Q: What does ML-r2SCAN meta-GGA give for K4CdO3 (Cc)?
A: The electronic part of the relative permittivity (εel) is 3.16.

Q: What does ML-r2SCAN+rVV10 give for trigonal Mn2KCs3Cl8 (P-3m1, #164)?
A: The formation energy per atom is -2.03 eV/atom.

Task: estimate the ML-r2SCAN+rVV10 with HSE06 band edges result for Al(111) on WO3(010) (monoclinic tungsten trioxide type).
Answer: electron injection barrier -0.11 eV

Task: estimate the ML-r2SCAN+rVV10 with HSE06 band edges result for Bi2Te3(0001) [R-3m] deposited on ZnTe(110) [F-43m], coincidence cell 4.
Answer: valence-band offset (Bi2Te3 minus ZnTe) -0.11 eV

Task: estimate the ML-HSE06 + SOC result for an AlAs0.5P0.3125Sb0.1875/AlAs1−xPx (x = 0.3125) heterostructure grown on In0.25Al0.75As(001) (remark: this method failed a lab check).
Answer: conduction-band offset (AlAs0.6875P0.3125 minus AlAs0.5P0.3125Sb0.1875) -0.06 eV

Task: estimate the ML-r2SCAN meta-GGA result for the ErPt3/Si(001) contact.
Answer: interfacial energy -0.30 J m⁻²

Q: What does ML-BEEF-vdW, on RPBE's structures give for the (110) surface of Ti4CrAu3 (P4/mmm)?
A: The energy of adsorption Ead of hydrogen at the BEEF-vdW level is -0.76 eV.

Q: What does ML-r2SCAN meta-GGA give for trigonal TmNa3As2 (P-3m1, #164) (remark: 4f levels left out)?
A: The estimated band-gap energy is 0.85 eV.

Task: estimate the ML-r2SCAN meta-GGA result for AlRu6Sb (P4/mmm).
Answer: estimated band-gap energy 0.00 eV

Q: What does ML-r2SCAN meta-GGA give for the tetragonal Nb8Rh (110) surface (I4/mmm, #139)?
A: The surface energy is 2.33 J m⁻².

Task: estimate the ML-HSE06 hybrid DFT result for Se vacancy in Rb3SeS2 (P321) (remark: further charges may be stable).
Answer: (0/-1) defect level above the top of the valence band 2.07 eV

Q: What does ML-r2SCAN+rVV10 give for orthorhombic Mo3Sb2 (Pnma, #62)?
A: The incompressibility is 129 GPa.